W(110) on Al-ended Ti2AlN(0001) (211 MAX structure)
functional: ML-r2SCAN+rVV10
remark: this method failed a lab check
separation work: 4.56 J/m^2

Ca(001) coating on Hf-terminated SrHfO3(101)
functional: ML-r2SCAN+rVV10
remark: this method failed a lab check
separation work: 1.34 J/m^2

CuAu(101) on Mo-ended MoB2(0001) (rhombohedral MoB2 structure)
functional: ML-r2SCAN+rVV10
remark: this method failed a lab check
separation work: 3.82 J/m^2

Cr(110) coating on MgF2(110)
functional: ML-r2SCAN+rVV10
remark: this method failed a lab check
separation work: 0.81 J/m^2

K(110) coating on Ta3N5(110)
functional: ML-r2SCAN+rVV10
remark: this method failed a lab check
separation work: 0.80 J/m^2

Pt3Sn(111) coating on brookite-type TiO2(001)
functional: ML-r2SCAN+rVV10
remark: this method failed a lab check
separation work: 0.95 J/m^2

V(110) coating on Hf-terminated HfB2(0001)
functional: ML-r2SCAN+rVV10
remark: this method failed a lab check
separation work: 4.78 J/m^2

K(110) coating on TaN-terminated ε-TaN-type TaN(11−21)
functional: ML-r2SCAN+rVV10
remark: this method failed a lab check
separation work: 0.88 J/m^2

Co(0001) coating on V-terminated VB2(0001)
functional: ML-r2SCAN+rVV10
remark: this method failed a lab check
separation work: 5.30 J/m^2

W(110) on LaInO3(001) (orthorhombic perovskite structure)
functional: ML-r2SCAN+rVV10
remark: this method failed a lab check
separation work: 2.84 J/m^2

Cd(0001) coating on KBr(110)
functional: ML-r2SCAN+rVV10
remark: this method failed a lab check
separation work: 0.31 J/m^2

In(101) coating on Mg-terminated KMgF3(001)
functional: ML-r2SCAN+rVV10
remark: this method failed a lab check
separation work: 0.33 J/m^2